Output of a DFT surrogate for materials that may not exist:

[ML-r²SCAN+U] CaCrRh5O12 (10-11) surface in No. 156: WF = 5.5 eV